{"formula": "In0.1875Ga0.8125Sb/In0.5625Al0.4375P on AlAs0.55Sb0.45(001)", "xc": "ML-HSE06 with spin–orbit coupling", "remark": "this method failed a lab check", "CBO (second layer − the first layer) [eV]": -0.03}
{"formula": "AlSb₀.₅P₀.₅/Ga₀.₁₂₅In₀.₈₇₅P heterojunction on a (001) GaSb substrate", "xc": "ML-HSE06 with spin–orbit coupling", "remark": "this method failed a lab check", "CBO (second layer − the first layer) [eV]": -0.35}
{"formula": "In₀.₀₆₂₅Al₀.₈₁₂₅Ga₀.₁₂₅As/Ge₀.₉₆₈₇₅Si₀.₀₃₁₂₅ heterojunction on a (001) Si₀.₇₅Ge₀.₂₅ substrate", "xc": "ML-HSE06 with spin–orbit coupling", "remark": "this method failed a lab check", "CBO (second layer − the first layer) [eV]": 0.14}
{"formula": "CdTe/Cd₀.₈₁₂₅Zn₀.₁₈₇₅Te heterojunction on a (001) Hg₀.₃₇₅Cd₀.₆₂₅Te substrate", "xc": "ML-HSE06 with spin–orbit coupling", "remark": "this method failed a lab check", "CBO (second layer − the first layer) [eV]": 0.05}
{"formula": "Ga₀.₇₅In₀.₂₅N/ZnO heterojunction on a (0001) ZnO substrate", "xc": "ML-HSE06 with spin–orbit coupling", "remark": "this method failed a lab check", "CBO (second layer − the first layer) [eV]": 0.28}
{"formula": "Ge/ZnS0.0625Se0.375Te0.5625 on Si0.3125Ge0.6875(001)", "xc": "ML-HSE06 with spin–orbit coupling", "remark": "this method failed a lab check", "CBO (second layer − the first layer) [eV]": 0.31}
{"formula": "Ge/In₀.₃₇₅Al₀.₁₂₅Ga₀.₅P heterojunction on a (001) AlAs substrate", "xc": "ML-HSE06 with spin–orbit coupling", "remark": "this method failed a lab check", "CBO (second layer − the first layer) [eV]": 0.29}
{"formula": "In0.125Ga0.875As0.1875Sb0.8125/Al0.625Ga0.375As0.125Sb0.875 on In0.75Al0.25As(110)", "xc": "ML-HSE06 with spin–orbit coupling", "remark": "this method failed a lab check", "CBO (second layer − the first layer) [eV]": 0.38}
{"formula": "Cd₀.₆₂₅Zn₀.₃₇₅Se/Al₀.₃₁₂₅In₀.₆₈₇₅P heterojunction on a (001) InP substrate", "xc": "ML-HSE06 with spin–orbit coupling", "remark": "this method failed a lab check", "CBO (second layer − the first layer) [eV]": 0.58}
{"formula": "Al₀.₀₆₂₅Ga₀.₉₃₇₅As₀.₅₆₂₅Sb₀.₄₃₇₅/Ga₀.₀₆₂₅Al₀.₉₃₇₅As heterojunction on a (001) GaAs substrate", "xc": "ML-HSE06 with spin–orbit coupling", "remark": "this method failed a lab check", "CBO (second layer − the first layer) [eV]": -0.10}
{"formula": "HgSe/GaSb₀.₇₅As₀.₂₅ heterojunction on a (110) InP substrate", "xc": "ML-HSE06 with spin–orbit coupling", "remark": "this method failed a lab check", "CBO (second layer − the first layer) [eV]": 1.18}
{"formula": "GaP₀.₈₇₅N₀.₁₂₅/CdSe₀.₀₆₂₅S₀.₉₃₇₅ heterojunction on a (110) Ge substrate", "xc": "ML-HSE06 with spin–orbit coupling", "remark": "this method failed a lab check", "CBO (second layer − the first layer) [eV]": -0.69}
{"formula": "MgSe₀.₈₁₂₅S₀.₁₈₇₅/In₀.₁₈₇₅Al₀.₈₁₂₅As₀.₁₂₅Sb₀.₈₇₅ heterojunction on a (110) InAs substrate", "xc": "ML-HSE06 with spin–orbit coupling", "remark": "this method failed a lab check", "CBO (second layer − the first layer) [eV]": 0.35}
{"formula": "Al₀.₉₃₇₅In₀.₀₆₂₅N/Ga₀.₅Al₀.₅N heterojunction on a (10−10) Al₀.₆₂₅Ga₀.₃₇₅N substrate", "xc": "ML-HSE06 with spin–orbit coupling", "remark": "this method failed a lab check", "CBO (second layer − the first layer) [eV]": -0.29}
{"formula": "Ga₀.₈₇₅In₀.₁₂₅As/Ge₀.₉₆₈₇₅Si₀.₀₃₁₂₅ heterojunction on a (001) Ge substrate", "xc": "ML-HSE06 with spin–orbit coupling", "remark": "this method failed a lab check", "CBO (second layer − the first layer) [eV]": 0.15}
{"formula": "In₀.₃₁₂₅Al₀.₆₈₇₅As₀.₉₃₇₅P₀.₀₆₂₅/GaSb₀.₇₅P₀.₂₅ heterojunction on a (001) GaSb substrate", "xc": "ML-HSE06 with spin–orbit coupling", "remark": "this method failed a lab check", "CBO (second layer − the first layer) [eV]": -0.12}
{"formula": "InP/In₀.₆₈₇₅Ga₀.₃₁₂₅P₀.₈₇₅Sb₀.₁₂₅ heterojunction on a (001) AlP substrate", "xc": "ML-HSE06 with spin–orbit coupling", "remark": "this method failed a lab check", "CBO (second layer − the first layer) [eV]": 0.07}
{"formula": "Cd₀.₆₈₇₅Hg₀.₃₁₂₅S/MgS heterojunction on a (110) ZnSe₀.₇₅Te₀.₂₅ substrate", "xc": "ML-HSE06 with spin–orbit coupling", "remark": "this method failed a lab check", "CBO (second layer − the first layer) [eV]": 1.66}
{"formula": "Cd₀.₆₈₇₅Zn₀.₃₁₂₅Te/Zn₀.₁₈₇₅Cd₀.₅Mg₀.₃₁₂₅Te heterojunction on a (110) MgTe substrate", "xc": "ML-HSE06 with spin–orbit coupling", "remark": "this method failed a lab check", "CBO (second layer − the first layer) [eV]": 0.26}
{"formula": "Ga₀.₁₂₅Al₀.₈₇₅Sb/InSb₀.₀₆₂₅As₀.₉₃₇₅ heterojunction on a (110) In₀.₄₈₆Ga₀.₅₁₄As substrate", "xc": "ML-HSE06 with spin–orbit coupling", "remark": "this method failed a lab check", "CBO (second layer − the first layer) [eV]": -0.73}
{"formula": "Ga₀.₆₈₇₅In₀.₃₁₂₅P/In₀.₅Al₀.₀₆₂₅Ga₀.₄₃₇₅As heterojunction on a (001) GaAs₀.₉₃₇₅Sb₀.₀₆₂₅ substrate", "xc": "ML-HSE06 with spin–orbit coupling", "remark": "this method failed a lab check", "CBO (second layer − the first layer) [eV]": -0.55}
{"formula": "In₀.₆₈₇₅Al₀.₃₁₂₅As₀.₅₆₂₅Sb₀.₄₃₇₅/In₀.₈₁₂₅Al₀.₀₆₂₅Ga₀.₁₂₅As₀.₉₃₇₅Sb₀.₀₆₂₅ heterojunction on a (110) InP substrate", "xc": "ML-HSE06 with spin–orbit coupling", "remark": "this method failed a lab check", "CBO (second layer − the first layer) [eV]": -0.51}
{"formula": "Zn₀.₅₆₂₅Mg₀.₄₃₇₅S₀.₈₁₂₅Te₀.₁₈₇₅/Ge₀.₂₅Si₀.₇₅ heterojunction on a (110) Si₀.₇₅Ge₀.₂₅ substrate", "xc": "ML-HSE06 with spin–orbit coupling", "remark": "this method failed a lab check", "CBO (second layer − the first layer) [eV]": -0.30}
{"formula": "Ge₀.₂₁₈₇₅Si₀.₇₈₁₂₅/Zn₀.₆₈₇₅Cd₀.₃₁₂₅S₀.₆₂₅Se₀.₃₇₅ heterojunction on a (001) Si substrate", "xc": "ML-HSE06 with spin–orbit coupling", "remark": "this method failed a lab check", "CBO (second layer − the first layer) [eV]": 0.02}
{"formula": "AlSb₀.₇₅As₀.₂₅/Al₀.₅₆₂₅In₀.₄₃₇₅Sb heterojunction on a (001) GaSb substrate", "xc": "ML-HSE06 with spin–orbit coupling", "remark": "this method failed a lab check", "CBO (second layer − the first layer) [eV]": 0.14}
{"formula": "InAs/Mg₀.₃₁₂₅Hg₀.₆₈₇₅S heterojunction on a (001) Hg₀.₅₆₂₅Mg₀.₄₃₇₅S substrate", "xc": "ML-HSE06 with spin–orbit coupling", "remark": "this method failed a lab check", "CBO (second layer − the first layer) [eV]": -0.17}
{"formula": "GaSb₀.₈₇₅P₀.₁₂₅/Al₀.₃₁₂₅Ga₀.₆₈₇₅As₀.₃₇₅Sb₀.₆₂₅ heterojunction on a (001) In₀.₇₅Al₀.₂₅As substrate", "xc": "ML-HSE06 with spin–orbit coupling", "remark": "this method failed a lab check", "CBO (second layer − the first layer) [eV]": 0.00}
{"formula": "Si/Ge₀.₂₁₈₇₅Si₀.₇₈₁₂₅ heterojunction on a (001) Si₀.₅Ge₀.₅ substrate", "xc": "ML-HSE06 with spin–orbit coupling", "remark": "this method failed a lab check", "CBO (second layer − the first layer) [eV]": 0.18}
{"formula": "In0.875Ga0.125Sb/CdTe on InP0.1875Sb0.8125(001)", "xc": "ML-HSE06 with spin–orbit coupling", "remark": "this method failed a lab check", "CBO (second layer − the first layer) [eV]": 0.48}
{"formula": "In0.125Ga0.875As0.25P0.75/In0.5Al0.5As0.75P0.25 on GaAs(001)", "xc": "ML-HSE06 with spin–orbit coupling", "remark": "this method failed a lab check", "CBO (second layer − the first layer) [eV]": -0.02}
{"formula": "In₀.₉₃₇₅Al₀.₀₆₂₅As₀.₈₇₅Sb₀.₁₂₅/In₀.₁₂₅Al₀.₂₅Ga₀.₆₂₅As₀.₁₂₅Sb₀.₈₇₅ heterojunction on a (110) GaSb substrate", "xc": "ML-HSE06 with spin–orbit coupling", "remark": "this method failed a lab check", "CBO (second layer − the first layer) [eV]": 0.89}
{"formula": "Ga₀.₉₃₇₅Al₀.₀₆₂₅As/In₀.₁₈₇₅Al₀.₂₅Ga₀.₅₆₂₅As heterojunction on a (110) InP substrate", "xc": "ML-HSE06 with spin–orbit coupling", "remark": "this method failed a lab check", "CBO (second layer − the first layer) [eV]": 0.17}